Crystal, Space group, Case, Functional, Result
Pd3Ga5, Cmcm, (100) surface, ML-DFT (r2SCAN), r²SCAN ΔE_ads(F) -0.85 eV
Nb2RuB2, P4/mnc, (102) surface, an ML model of the study of adsorption in HSE06 (starting from r2SCAN's structures), HSE06 adsorption energy of NH3 -1.34 eV
Y2NF(0001), "R-3m, No. 166", -, ML-RPBE, N adsorption energy (RPBE) -1.71 eV
LaTbFeNiSn(12-1), "Pm, No. 6", -, ML-RPBE, C adsorption energy (RPBE) 1.71 eV
ZrCu9Sn4(001), "I4/mcm, No. 140", -, ML-RPBE, OOH adsorption energy (RPBE) 3.17 eV
Sr6SbP2I3(100), "C2/m, No. 12", -, ML-RPBE, CO adsorption energy (RPBE) -0.35 eV
Ba2Mg3In(11-20), "R-3m, No. 166", -, ML-RPBE, H adsorption energy (RPBE) -0.40 eV
Ti2ZnGe2(001), "C2/m, No. 12", -, ML-RPBE, H adsorption energy (RPBE) -0.03 eV